Machine-learning estimates, not calculations

Within estimated HSE06, Zn at a site normally held by Hf next to Hf occupying one Si site in hafnon, HfSiO4 is found to have an association energy for Hf_Si(0) + Zn_Hf(-2) → Hf_Si–Zn_Hf(-2) of 0.57 eV.
Within estimated HSE06, Si hopping via vacancies in AlAs in F-43m (zinc-blende, on As's site, paired with a vacancy of As, charge -2) is found to have a migration barrier of 2.7 eV.
Within ML-estimated HSE06, the first-neighbour pair formed by one N atom in an interstitial position and the S_O substitutional defect in rutile GeO2 in P42/mnm is found to have a binding energy for E_F pinned at mid-gap of 0.38 eV.
Within ML-estimated HSE06, the Ca_Ga-C_i complex in β-Ga2O3 in C2/m (remark: shallow levels aren't counted) is found to have a transition level above valence band (0/-1) of 3.64 eV.
Within surrogate HSE06, a complex of an extra, interstitial carbon atom and a fluorine interstitial in wurtzite GaN is found to have a binding energy of the complex formed via C_i(+2) + F_i(0) → C_i–F_i(+2) of 1.81 eV.
A K interstitial beside a Ca_Si substitution in α-quartz SiO2 was studied in ML-predicted HSE06, where its binding energy, neutral complex from neutral partners equals 7.11 eV.
Within ML-HSE06, the 0 state of the interstitial Pt atom in Cu2O (cuprite) is found to have a migration barrier of 0.87 eV.
The Mg_Ti-Sc_Ti pair in anatase TiO2 was studied in ML-estimated HSE06 (remark: shallow levels aren't counted), where its transition level above valence band (-1/-3) equals 1.36 eV.
Within estimated HSE06, Ca on the Sc site paired with F in place of one O atom in cubic Sc2O3 (remark: shallow levels aren't counted) is found to have a transition level below conduction band (0/-1) of 0.13 eV.
Within estimated r2SCAN, Mo migration by the vacancy mechanism in SiC in P63mc (4H, on Si's site, paired with a vacancy of Si, charge 0) is found to have a rate-limiting migration barrier of 5.25 eV.
The nearest-neighbour pair of one La atom in place of a host Hf atom and the Fe-on-Hf substitution in monoclinic HfO2 was studied in estimated HSE06, where its binding energy of the pair in charge state +1 equals 0.71 eV.
Within ML-estimated HSE06, an interstitial Na atom in the first coordination shell of a single N atom replacing As in zinc-blende GaAs is found to have a binding energy of the complex formed via N_As(0) + Na_i(+1) → N_As–Na_i(+1) of -0.13 eV.
Within estimated HSE06, Nb on Zn's site next to interstitial Zn in B4 ZnO is found to have a binding energy (positive if they attract) (Fermi level at the conduction band's bottom) of 0.14 eV.
As substituting for Si next to a Fe atom at an interstitial site in silicon was studied in ML-HSE06, where its binding energy (positive if they attract) (As_Si(+1) + Fe_i(0) + e⁻ → As_Si–Fe_i(0)) equals 0.09 eV.
Within ML-HSE06, the F_O-Te_O pair in bixbyite Y2O3 (remark: shallow levels aren't counted) is found to have a transition level above valence band (+1/-1) of 4.77 eV.
A nearest-neighbor pair of Sn substituting for Si and a F atom occupying a N site in orthorhombic Si2N2O was studied in estimated HSE06 (remark: shallow levels aren't counted), where its transition level for -2/-4 relative to the VBM equals 6.47 eV.
Within estimated r2SCAN, Br_Ge + V_Ge complex in the -2 charge state in Ge (diamond-cubic) is found to have a kinetic barrier to long-range diffusion of 1.22 eV.
Within ML-r2SCAN, the Mo_Sn–V_Sn complex, q = -2 in SnO2 in P42/mnm (rutile) is found to have a migration enthalpy of 3.78 eV.
Within ML-HSE06, interstitial C next to interstitial Na in MgO in Fm-3m is found to have an equilibrium binding energy at mid-gap of 0.14 eV.
Within ML-predicted r2SCAN, Fe atom at an interstitial site in the +1 charge state in BeO (wurtzite) is found to have a diffusion barrier of 0.92 eV.
Within ML-estimated HSE06, the Nb_Zr substitutional defect as a nearest neighbour of the C_O substitutional defect in zircon, ZrSiO4 (remark: shallow levels aren't counted) is found to have a transition level above valence band (-1/-2) of 5.03 eV.
Si atom at an interstitial site in charge state -2 in hexagonal La2O3 was studied in ML-estimated r2SCAN, where its migration energy equals 1.15 eV.
A complex of a single Li interstitial and one B atom in place of a host Ge atom at nearest-neighbour separation in zinc-blende SiGe in F-43m (an ordered alloy) was studied in ML-HSE06, where its binding energy (positive if they attract) (B_Ge(-1) + Li_i(+1) → B_Ge–Li_i(0)) equals 0.3 eV.
Within surrogate HSE06, the first-neighbour pair formed by Mn at an interstitial site and the As-on-C substitution in cubic diamond (C) is found to have a binding energy (positive if they attract) (As_C(+1) + Mn_i(+2) → As_C–Mn_i(+3)) of -1.64 eV.